cubic Na (100)/hexagonal TaB2 (0001) interface by ML-r2SCAN+rVV10 (remark: this method failed a lab check) → work of separation W_sep 1.80 J/m²
orthorhombic Ag2BaSnS4 (010)/SbSe2 (10-1) (C2/m) interface by ML-r2SCAN+rVV10 (remark: this method failed a lab check) → work of separation W_sep 0.41 J/m²
orthorhombic SnS (100)/tetragonal ZnF2 (100) interface by ML-r2SCAN+rVV10 (remark: this method failed a lab check) → work of separation W_sep 0.27 J/m²
hexagonal WN (10-10)/orthorhombic InSbS3 (001) interface by ML-r2SCAN+rVV10 (remark: this method failed a lab check) → work of separation W_sep 0.37 J/m²
tetragonal BaTiO3 (210)/cubic GaN (110) interface by ML-r2SCAN+rVV10 (remark: this method failed a lab check) → work of separation W_sep 1.65 J/m²
tetragonal Ba2HfS4 (001)/orthorhombic AlInN2 (010) [wurtzite (10-10)] interface by ML-r2SCAN+rVV10 (remark: this method failed a lab check) → work of separation W_sep 0.96 J/m²
monoclinic K2PaF7 (20-1)/tetragonal Ta2Ni (101) interface by ML-r2SCAN+rVV10 (remark: this method failed a lab check) → work of separation W_sep 1.57 J/m²
cubic MgPd (111)/tetragonal Ca4As2O (001) interface, fit 2 by ML-r2SCAN+rVV10 (remark: this method failed a lab check) → work of separation W_sep 1.50 J/m²
cubic ScSb (100)/hexagonal MoTe2 (0001) interface by ML-r2SCAN+rVV10 (remark: this method failed a lab check) → work of separation W_sep 0.35 J/m²
cubic Ag (110)/rhombohedral NaScO2 (10-14) interface by ML-r2SCAN+rVV10 (remark: this method failed a lab check) → work of separation W_sep 0.77 J/m²
tetragonal NbAs (001)/cubic Y3Al5O12 (110) interface by ML-r2SCAN+rVV10 (remark: this method failed a lab check) → work of separation W_sep 2.29 J/m²
Cmcm NiB(010) on Imm2 Cu2SnTe3(010) by ML-r2SCAN+rVV10 (remark: this method failed a lab check) → work of separation W_sep 0.98 J/m²
cubic Ag (100)/rhombohedral AgInO2 (01-12) interface by ML-r2SCAN+rVV10 (remark: this method failed a lab check) → work of separation W_sep 1.27 J/m²
cubic GaP (110)/monoclinic HfZrO4 (001) [ferroelectric hafnia (100)] interface by ML-r2SCAN+rVV10 (remark: this method failed a lab check) → work of separation W_sep 0.89 J/m²
Pm-3n V3Sb(110) on R-3m RbLaS2(0001) by ML-r2SCAN+rVV10 (remark: this method failed a lab check) → work of separation W_sep 0.47 J/m²
cubic ZrN (100)/cubic HoS (100) interface by ML-r2SCAN+rVV10 (remark: this method failed a lab check) → work of separation W_sep 1.14 J/m²